Approximate values from a learned model for possibly hypothetical materials:

compound  space group  system  method  result
ScPt8  I4/mmm  (1 1 0) slab  ML-RPBE  adsorption energy of O by RPBE 0.9 eV
GaSn4PCN  P1  (0 0 1) slab  an ML model of the study of adsorption in HSE06+D4 (starting from r2SCAN's structures)  adsorption energy of OH by HSE06+D4 -0.1 eV
CaYPd5P2  P4/mmm  (001) surface  an ML model of the study of adsorption in HSE06 (starting from r2SCAN's structures)  adsorption energy of H by HSE06 -0.3 eV
SnTiO4  P2/c  (1 1 1) slab  an ML model of the study of adsorption in HSE06 (starting from r2SCAN's structures)  adsorption energy of H by HSE06 -0.7 eV
Nb2CoB2  Immm  (112) surface  an ML model of the study of adsorption in HSE06 (starting from r2SCAN's structures)  adsorption energy of H2O by HSE06 -0.9 eV
RhPtAs2  P-3m1  (10-12) slab  ML-RPBE  adsorption energy of H by RPBE 0.0 eV
In2AsS  P4/mmm  (214) surface  ML-BEEF-vdW, on RPBE's structures  adsorption energy of H by BEEF-vdW 0.2 eV
SiNiB2Mo2Ru2  P1  (001) surface  ML-DFT (r2SCAN)  adsorption energy of CO by r2SCAN -2.0 eV
PaMo3O10  P6mm  (21-32) slab  an ML model of the study of adsorption in HSE06 (starting from r2SCAN's structures)  adsorption energy of H by HSE06 -0.6 eV
CaPt3P  I4mm  (100) surface  ML-DFT (r2SCAN)  adsorption energy of S by r2SCAN -2.1 eV
Sc2TaS5  P-3  (11-20) surface  an ML model of the study of adsorption in HSE06+D4 (starting from r2SCAN+rVV10's structures)  adsorption energy of H by HSE06+D4 -0.1 eV
TlSb15Mg8La32  Cm  (0 0 1) slab  ML-RPBE  adsorption energy of O by RPBE -2.8 eV